# Learned estimates of DFT results for possibly hypothetical materials (not first-principles results)

At the ML-HSE06 level, samarium substituting for mercury (Sm_{Hg}) in Cd2HgS3 in Cc, #9 (remark: further charges may be stable; 4f levels left out) shows a (+/0) charge transition level above the VBM of 1.51 eV.

At the ML-HSE06 level, interstitial nitrogen (N_{i}) in InSi3N5 in P2_1, #4 (remark: further charges may be stable) shows a (+/0) charge transition level above the VBM of 1.59 eV.

At the ML-DD-RSH-CAM level, Sc on Cd's site in KTlCdSe3 in Cc (remark: further charges may be stable) shows a (+/0) charge transition level above the VBM of 1.83 eV.

According to ML-r2SCAN with HSE06 band edges, fluorine substituting for selenium (F_{Se}) in Tl2CaSe4 in Fd-3m, #227 (remark: further charges may be stable) has a (+/0) charge transition level above the VBM of 1.14 eV.

At the ML-DD-RSH-CAM level, the arsenic vacancy (V_{As}) in AgThNaGe3As5 in P3m1, #156 (remark: further charges may be stable) shows a (+/0) charge transition level above the VBM of 0.21 eV.

At the ML-r2SCAN with HSE06 band edges level, O on N's site in Hf2N2S in Immm (remark: further charges may be stable) shows a (+/0) charge transition level above the VBM of 3.07 eV.

According to ML-DD-RSH-CAM, Sc on Ca's site in Sc4CaO7 in Pmn21 (remark: further charges may be stable) has a (+/0) charge transition level above the VBM of 5.63 eV.

According to ML-r2SCAN with HSE06 band edges, yttrium substituting for barium (Y_{Ba}) in barium fluoride in Pnma, #62 (remark: further charges may be stable) has a (+/0) charge transition level above the VBM of 8.31 eV.

At the ML-HSE06 level, interstitial oxygen (O_{i}) in magnesium orthosilicate in Imma, #74 (remark: further charges may be stable) shows a (+/0) charge transition level above the VBM of 1.08 eV.

At the ML-HSE06 level, iron substituting for lithium (Fe_{Li}) in lithium selenide in Pmna, #53 (remark: further charges may be stable) shows a (+/0) charge transition level above the VBM of 2.32 eV.

At the ML-r2SCAN with HSE06 band edges level, Ge on Sr's site in Sr2Ge2AsP3 in C2 (remark: further charges may be stable) shows a (+/0) charge transition level above the VBM of 0.11 eV.

At the ML-r2SCAN with HSE06 band edges level, interstitial fluorine (F_{i}) in rhodium trifluoride in R-3c, #167 (remark: further charges may be stable) shows a (+/0) charge transition level above the VBM of 0.64 eV.

According to ML-r2SCAN+rVV10 with HSE06 band edges, interstitial bismuth (Bi_{i}) in Ga7BiTe12 in C2/m, #12 (remark: further charges may be stable) has a (+/0) charge transition level above the VBM of 1.07 eV.

At the ML-DD-RSH-CAM level, the phosphorus vacancy (V_{P}) in K3BP2 in C2/c, #15 (remark: further charges may be stable) shows a (+/0) charge transition level above the VBM of 2.42 eV.

At the ML-DD-RSH-CAM level, tin substituting for cadmium (Sn_{Cd}) in AlCd2KTe4 in Pmn2_1, #31 (remark: further charges may be stable) shows a (+/0) charge transition level above the VBM of 1.13 eV.

At the ML-r2SCAN+rVV10 with HSE06 band edges level, a phosphorus-on-nickel antisite defect (P_{Ni}) in NiPS4 in P-1, #2 (remark: further charges may be stable) shows a (+/0) charge transition level above the VBM of 0.89 eV.

At the ML-r2SCAN with HSE06 band edges level, a substitutional Tb impurity at the Cu site in Cu$_2$HgGeSeS$_3$ in Cm (remark: further charges may be stable; 4f levels left out) shows a (+/0) charge transition level above the VBM of 0.92 eV.

At the ML-HSE06 level, interstitial cadmium (Cd_{i}) in ordered Cd0.5Hg0.5Te in P-4m2, #115 (remark: further charges may be stable) shows a (+/0) charge transition level above the VBM of 0.71 eV.

At the ML-DD-RSH-CAM level, a silver-on-mercury antisite defect (Ag_{Hg}) in Hg7Ag2Ga2ZnS12 in P1, #1 (remark: further charges may be stable) shows a (+/0) charge transition level above the VBM of 0.21 eV.

At the ML-r2SCAN with HSE06 band edges level, Ac vacancy in SrAcInTe4 in Pca21 (remark: further charges may be stable) shows a (+/0) charge transition level above the VBM of 0.43 eV.

According to ML-r2SCAN+rVV10 with HSE06 band edges, a tellurium-on-bismuth antisite defect (Te_{Bi}) in Bi2Te2Se in R-3m, #166 (remark: further charges may be stable) has a (+/0) charge transition level above the VBM of 0.67 eV.

According to ML-HSE06, nitrogen substituting for oxygen (N_{O}) in magnesium orthogermanate in Fd-3m, #227 (remark: further charges may be stable) has a (+/0) charge transition level above the VBM of 1.62 eV.

At the ML-DD-RSH-CAM level, N vacancy in InAl3N4 in P3m1 (remark: further charges may be stable) shows a (+/0) charge transition level above the VBM of 3.42 eV.

According to ML-DD-RSH-CAM, zirconium substituting for yttrium (Zr_{Y}) in Hf3Y4S12 in P-1, #2 (remark: further charges may be stable) has a (+/0) charge transition level above the VBM of 2.35 eV.